## TiSnSe2 in P31m
ML-r2SCAN results
resistivity × MFP along the best axis: 14.9 ×10⁻¹⁶ Ω m²

## AgBa₄Ge₃ in Pmm2
ML-r2SCAN results
resistivity × MFP along the best axis: 30.1 ×10⁻¹⁶ Ω m²

## Fe2AlN2 in P4/mbm
ML-r2SCAN results
resistivity × MFP along the best axis: 24.2 ×10⁻¹⁶ Ω m²

## Y6Al17Fe9IrPd3 in P3m1
ML-r2SCAN results
resistivity × MFP along the best axis: 25.2 ×10⁻¹⁶ Ω m²

## Nb2CrAlC2 in P63/mmc
ML-r2SCAN results
resistivity × MFP along the best axis: 18.3 ×10⁻¹⁶ Ω m²

## NiCr₃As₄ in P2/m
ML-r2SCAN results
resistivity × MFP along the best axis: 18.0 ×10⁻¹⁶ Ω m²

## ZnCa₅La₆ in Immm
ML-r2SCAN results
resistivity × MFP along the best axis: 27.5 ×10⁻¹⁶ Ω m²

## IrTi₃Se₈ in R3̄m
ML-r2SCAN+rVV10 results
resistivity × MFP along the best axis: 20.9 ×10⁻¹⁶ Ω m²

## Ca₈I₃Se₄S in P4̄2m
ML-r2SCAN results
resistivity × MFP along the best axis: 34.3 ×10⁻¹⁶ Ω m²

## Pd₂NdGe₂ in P4/nmm
ML-r2SCAN results
resistivity × MFP along the best axis: 10.2 ×10⁻¹⁶ Ω m²

## GaNb₄C₂ in Cmcm
ML-r2SCAN results
resistivity × MFP along the best axis: 13.4 ×10⁻¹⁶ Ω m²

## Zn₉HfMg₂ in R3̄m
ML-r2SCAN results
resistivity × MFP along the best axis: 17.2 ×10⁻¹⁶ Ω m²

## Cu₂In₅Ti₃S₁₀ in P3m1
ML-r2SCAN+rVV10 results
resistivity × MFP along the best axis: 41.3 ×10⁻¹⁶ Ω m²

## In₃Te₂Au₃ in Cmcm
ML-r2SCAN results
resistivity × MFP along the best axis: 22.9 ×10⁻¹⁶ Ω m²

## Ga₂CrTc₃N₂ in P3m1
ML-r2SCAN results
resistivity × MFP along the best axis: 14.4 ×10⁻¹⁶ Ω m²

## Ba₂Ga₅Fe₅SiAu₃ in P4̄m2
ML-r2SCAN results
resistivity × MFP along the best axis: 22.2 ×10⁻¹⁶ Ω m²

## Au₄Cu₃Ni₂ in C2/m
ML-r2SCAN results
resistivity × MFP along the best axis: 9.3 ×10⁻¹⁶ Ω m²

## NiCaSi₂ in Immm
ML-r2SCAN results
resistivity × MFP along the best axis: 12.0 ×10⁻¹⁶ Ω m²

## Sr2Pd3Cr6 in P-62m
ML-r2SCAN results
resistivity × MFP along the best axis: 19.8 ×10⁻¹⁶ Ω m²

## MgNiP₉Ir₉Pt₁₇ in I4/mmm
ML-r2SCAN results
resistivity × MFP along the best axis: 17.0 ×10⁻¹⁶ Ω m²

## AlRh₂Ti₃ in P3̄m1
ML-r2SCAN results
resistivity × MFP along the best axis: 16.6 ×10⁻¹⁶ Ω m²

## Hf₃Ni₄Y₂ in Pnnm
ML-r2SCAN results
resistivity × MFP along the best axis: 16.0 ×10⁻¹⁶ Ω m²

## Rh₂IrBr₄Cl₆ in Pmmn
ML-r2SCAN+rVV10 results
resistivity × MFP along the best axis: 38.8 ×10⁻¹⁶ Ω m²

## Ti₂SiN₄ in Pbam
ML-r2SCAN results
resistivity × MFP along the best axis: 98 ×10⁻¹⁶ Ω m²

## Sn₄PdRuY₂ in Pmm2
ML-r2SCAN results
resistivity × MFP along the best axis: 13.5 ×10⁻¹⁶ Ω m²

## Pt₃VTi₂ in Cmmm
ML-r2SCAN results
resistivity × MFP along the best axis: 11.4 ×10⁻¹⁶ Ω m²

## Fe2Co5Ni5 in P4/mmm
ML-r2SCAN results
resistivity × MFP along the best axis: 7.2 ×10⁻¹⁶ Ω m²

## Sr8IrZn2 in C2/m
ML-r2SCAN results
resistivity × MFP along the best axis: 29.8 ×10⁻¹⁶ Ω m²

## TlAg₆As in Pmm2
ML-r2SCAN results
resistivity × MFP along the best axis: 15.3 ×10⁻¹⁶ Ω m²

## Ir₂Zr₂Ca in Immm
ML-r2SCAN results
resistivity × MFP along the best axis: 12.5 ×10⁻¹⁶ Ω m²

## CuSr₂ in C2/m
ML-r2SCAN results
resistivity × MFP along the best axis: 21.4 ×10⁻¹⁶ Ω m²

## Sc5B6 in Cmmm
ML-r2SCAN results
resistivity × MFP along the best axis: 9.0 ×10⁻¹⁶ Ω m²